Learned estimates of DFT results for materials that may not exist:

Q: What does ML-r2SCAN give for Ca11(CN2)2N6 [P42/mnm]?
A: The effective mass of holes is 4.1 m_0.

Task: estimate the ML-r2SCAN+rVV10 result for a neutral Se vacancy in InGaBi6Se12 [P-1] (Se-rich).
Answer: defect formation energy 1.65 eV

Task: estimate the ML-r2SCAN+U result for YZnS2O8 [F222].
Answer: G-modulus 34.3 GPa

Task: estimate the ML-r2SCAN+rVV10 result for Ti2AlC(0001) (P63/mmc) on a La2O3(110) (Ia-3) substrate (remark: this method failed a lab check).
Answer: separation work 1.83 J/m²

Task: estimate the ML-r2SCAN+rVV10 result for C6H2CdBr2O4 [P21/c].
Answer: predicted electronic band gap 3.26 eV

Q: What does ML-r2SCAN give for amorphous Si61Al39 oxynitride with 37% N (remark: a learned potential made the glass)?
A: The dielectric constant κ (static) is 7.27.

Q: What does ML-r2SCAN+rVV10 give for melt-quenched amorphous 59ZrO2·41BaO (remark: a learned potential made the glass)?
A: The E is 74 GPa.

Task: estimate the ML-r2SCAN result for amorphous Ti40Se36Mg24 oxide (remark: a learned potential made the glass).
Answer: predicted gap with tail states 2.82 eV

Q: What does ML-HSE06 + SOC give for Al0.75In0.25N/In0.0625Al0.6875Ga0.25N, pseudomorphic on Al0.1875Ga0.8125N(0001) (remark: this method failed a lab check)?
A: The CBO (In0.0625Al0.6875Ga0.25N relative to In0.25Al0.75N) is 0.58 eV.

Q: What does ML-r2SCAN give for Nd12Dy8Co5Se30O5 [P63mc]?
A: The conduction-band effective mass is 8.9 m_0.

Task: estimate the ML-r2SCAN result for Sr3ScGa2Sn2Ru4 [P4mm].
Answer: ω_p 2.46 eV

Task: estimate the ML model of a dielectric-dependent hybrid + SOC result for YScO3/LaLu0.25Sc0.75O3, pseudomorphic on LaGa0.5Sc0.5O3(001) (remark: this method failed a lab check).
Answer: VBO (YScO3 relative to LaSc0.75Lu0.25O3) -0.21 eV

Q: What does ML-HSE06 give for Na8Al6Ge6O25 [Fdd2]?
A: The predicted electronic band gap is 5.31 eV.

Q: What does ML-r2SCAN+rVV10 with HSE06 band edges give for a TiTc(110) (Pm-3m) contact to IrAs3(100) (Im-3) (remark: this method failed a lab check)?
A: The Schottky barrier Φ_n is 1.03 eV.

Q: What does ML-r2SCAN give for MnPd4Au4 [I4/mmm]?
A: The formation energy is -0.23 eV per atom.

Task: estimate the ML-HSE06 + SOC result for InP/Si0.9375Ge0.0625 on Ge(110) (remark: this method failed a lab check).
Answer: VBO (InP relative to Si0.9375Ge0.0625) -0.13 eV

Q: What does ML-r2SCAN+U give for La3Al5TaO14 [C2] (remark: without LO-TO splitting)?
A: The ω_max(Γ) is 856 cm⁻¹.

Task: estimate the ML-r2SCAN result for La3TbCo12C12 [Pnma] (remark: 4f levels left out).
Answer: predicted electronic band gap 0.00 eV

Q: What does ML-r2SCAN give for a HfZr5Si4(130) slab [P4/m]?
A: The work function Φ is 3.79 eV.

Q: What does ML-r2SCAN give for Sr2Y4In2Pd2Pt3 [P-1]?
A: The ω_p is 2.58 eV.

Q: What does ML-r2SCAN with HSE06's shift give for melt-quenched amorphous Ba23In19Sb23S35 (remark: a learned potential made the glass; this method failed a lab check)?
A: The predicted optical band gap E_g from the Tauc plot is 1.26 eV.

Task: estimate the ML-r2SCAN result for a Lu7Ru2Te2(010) slab [Imm2].
Answer: work function Φ 3.66 eV

Task: estimate the ML-r2SCAN result for Ta3MoCo2 [Imm2].
Answer: ω_p 3.07 eV

Q: What does ML-HSE06 on a learned potential's paths give for O vacancy hopping in natrotantite (Na2Ta4O11) (ion charge: -2, path: the easiest)?
A: The E_m is 0.68 eV.

Task: estimate the ML-r2SCAN with HSE06's shift result for melt-quenched amorphous 79.5WO3·20.5Ta2O5 (remark: a learned potential made the glass; this method failed a lab check).
Answer: predicted optical band gap E_g from the Tauc plot 4.03 eV

Q: What does ML-r2SCAN with HSE06 band edges give for a Zr vacancy in Zr14Ta2Co2GeO36 [P1] (in the growth that favours it most) (remark: further charges may be stable)?
A: The defect formation energy at mid-gap is 0.35 eV.

Q: What does ML-r2SCAN give for La2Cd2SbPO2 [P4mm]?
A: The effective mass of holes is 0.40 m_0.

Q: What does ML-r2SCAN+rVV10 with HSE06 band edges give for an Ag vacancy in AgRhSe2 [P63/mmc] (in the growth that favours it most) (remark: further charges may be stable)?
A: The defect formation energy at mid-gap is 0.35 eV.

Q: What does ML-r2SCAN+rVV10 give for melt-quenched amorphous 25.8Al2O3·45.3SiO2·28.9GeO2 (remark: a learned potential made the glass)?
A: The mass density is 2.95 g/cm3.

Q: What does ML-r2SCAN give for Ca2ZnSi2O7 [P-421m] (remark: without LO-TO splitting)?
A: The ω_max(Γ) is 1030 cm⁻¹.

Q: What does ML-r2SCAN+U+rVV10 give for orthorhombic perovskite potassium manganese fluoride [Pnma]?
A: The conduction-band effective mass is 0.53 m_0.

Task: estimate the ML-r2SCAN result for CsLiGd2O4 [Cmcm].
Answer: G-modulus 46.3 GPa